Estimated by a model fitted to DFT

Q: What does surrogate r2SCAN+rVV10 give for tetragonal pentavanadium trisilicide (110) on top of tetragonal zirconium germanate (001) (remark: this method failed a lab check: work of separation)?
A: The W_sep is 2.3 J m-2.

Task: estimate the surrogate r2SCAN+rVV10 result for hexagonal strontium(10-10) on top of tetragonal SrNb4O6(001).
Answer: W_sep 1.9 J m-2

Task: estimate the surrogate r2SCAN+rVV10 result for cubic potassium tantalate (100) on top of cubic barium telluride (100).
Answer: W_sep 0.3 J m-2

Task: estimate the surrogate r2SCAN+rVV10 result for tetragonal titanium aluminide (110) on top of cubic germanium(110) (remark: this method failed a lab check: work of separation).
Answer: W_sep 2.5 J m-2